Machine-learning estimates, not calculations

{"compound": "Ba2ZrO4(001) deposited on CdO(100)", "method": "ML-r²SCAN+rVV10", "work of separation per unit area [J/m^2]": 0.79}
{"compound": "Pnma HfSi(001) on Pnma Sr2Si(100)", "method": "ML-r²SCAN+rVV10", "remark": "this method failed a lab check: work of separation", "work of separation per unit area [J/m^2]": 1.17}
{"compound": "BaSnO3(100) deposited on BaCu2S2(100)", "method": "ML-r²SCAN+rVV10", "work of separation per unit area [J/m^2]": 1.47}
{"compound": "Cu(111) deposited on TiSi2(021) (Cmcm)", "method": "ML-r²SCAN+rVV10", "work of separation per unit area [J/m^2]": 2.89}